Within ML-r2SCAN+rVV10, BL VMnTe3 (remark: this method failed a lab check) is found to have a work of separation of 0.376 J m-2.

Within ML-HSE06 hybrid DFT, Ba5Lu6In4Ge15O50 (P1) is found to have a clamped-ion dielectric permittivity ε(∞) of 3.23.

Within ML-r2SCAN meta-GGA, Pt3Cd2Ga (P2) is found to have a bulk modulus B_0 of 156 GPa.

the trigonal Cs2Au2Bi (0001) surface (P-3m1, #164) was studied in ML-r2SCAN+rVV10, where its surface energy equals 0.19 J m-2.

A neutral P vacancy in SrP (Fm-3m) (P-rich) was studied in ML-DFT (PBEsol), where its ΔE_f equals 0.50 eV.

The (001) surface of Cu2Ga7Te9 (C2/m) was studied in ML-r2SCAN+rVV10, where its ionization potential (IP) equals 4.91 eV.

Pd(111) on CoO-ended PtCoO2(01−11) (delafossite structure) was studied in ML-r2SCAN+rVV10 (remark: this method failed a lab check), where its work of separation equals 2.41 J m-2.

Zr on Sc's site in Sc2S3 (Fddd) was studied in an ML model of the study of a defect (r2SCAN, against HSE06's band edges) (remark: further charges may be stable), where its defect formation energy E_f (E_F at midgap, most favorable chemical potentials) equals -0.74 eV.

Within ML-r2SCAN+rVV10, Si–Zr–O–N glass (38.3 at.% Si, 1.6 at.% Zr, 21.1 at.% O and 39.1 at.% N) (remark: a learned potential made the glass) is found to have a Young's modulus of elasticity of 193 GPa.

Within ML-r2SCAN meta-GGA, the (100) surface of Mg5Zn4 (C2/m) is found to have a WF of 3.74 eV.

orthorhombic Al4Ag4Pd3Pt9 (Cmcm, #63) was studied in ML-r2SCAN meta-GGA, where its shear elastic modulus equals 57 GPa.

CuZn(110) on a BaO(110) substrate was studied in ML-r2SCAN+rVV10 with HSE06 band edges, where its electron barrier height equals 0.77 eV.

rhombohedral LaMgAu4In2 (R-3m, #166) was studied in ML-r2SCAN meta-GGA, where its intraband plasma frequency equals 5.25 eV.

Within ML-DD-RSH-CAM, interstitial H in CuInO2 (P63/mmc) (remark: further charges may be stable) is found to have a donor level (+1/0) above E_v of 1.28 eV.

Within ML-HSE06 hybrid DFT, monoclinic BaNa2V4FeO13 (C2, #5) is found to have a clamped-ion dielectric permittivity ε(∞) of 3.63.

Within ML-r2SCAN+U, FeTi15O32 (I-4m2) is found to have a predicted VBM–CBM gap of 0.68 eV.

Within ML-r2SCAN+rVV10 with HSE06 band edges, a tetragonal ZrH2(101) contact to chalcopyrite-type CuPN2(101) (remark: this method failed a lab check) is found to have an electron barrier height of 1.94 eV.

Within ML-r2SCAN meta-GGA, La4NiPt3 (Imma) is found to have a predicted VBM–CBM gap of 0.00 eV.

Within ML-r2SCAN+D3, tetragonal Cu2CoTiS4 (I-42m, #121) is found to have a heat of formation of -0.77 eV per atom.

Within ML-r2SCAN+rVV10, monoclinic AsH30C25IO6 (Cc, #9) is found to have a predicted VBM–CBM gap of 3.45 eV.

orthorhombic BaBr2(001) on a hexagonal CdS(10-10) substrate was studied in ML-r2SCAN+rVV10 with HSE06 band edges, where its VBM of BaBr2 relative to CdS equals -0.78 eV.

single-layer GeS supported on AuAl2(111) was studied in ML-r2SCAN+rVV10 with HSE06 band edges (remark: this method failed a lab check), where its electron barrier height equals 0.96 eV.

orthorhombic Ca9Zn2Cu3Pt2Au3 (Cmmm, #65) was studied in ML-r2SCAN meta-GGA, where its shear elastic modulus equals 22.3 GPa.

A dilute In solute in Ta (Im-3m) was studied in ML-r2SCAN meta-GGA, where its heat of solution with respect to the pure elemental solute equals 0.12 eV.

Within ML-r2SCAN+rVV10, the monoclinic Ba2GdBr7 (102) surface (P2_1/c, #14) is found to have a surface energy of 0.33 J m-2.

the Al host with I solute at T = 750 K was studied in ML-r2SCAN meta-GGA, where its Gibbs energy of GB segregation equals -1.77 eV.

Within ML-HSE06 hybrid DFT, Cl_Se in triclinic K2GeSe3 (P-1, #2) (remark: further charges may be stable) is found to have a donor level (+1/0) above E_v of 1.53 eV.

Within ML-r2SCAN meta-GGA, hexagonal SrSc2Ir3 (P-6m2, #187) is found to have a bulk modulus B_0 of 124 GPa.

Within ML-r2SCAN+U, the monoclinic LiPb2Ni4AlO8 (110) surface (P2/m, #10) is found to have an ionization potential (IP) of 4.65 eV.

Sr6Cu4Pd7Au7 (R-3m) was studied in ML-r2SCAN meta-GGA, where its intraband plasma frequency equals 3.23 eV.

Within ML-r2SCAN meta-GGA, tetragonal Ru3Si2 (P4/mbm, #127) is found to have an electron-phonon resistivity at 300 K of 45.6 micro-ohm cm.

Within ML-HSE06 + SOC, GaAs0.375Sb0.625/In0.8125Ga0.1875As on In0.5Al0.5As(110) (remark: this method failed a lab check) is found to have a VBM of GaAs0.375Sb0.625 relative to In0.8125Ga0.1875As of 0.39 eV.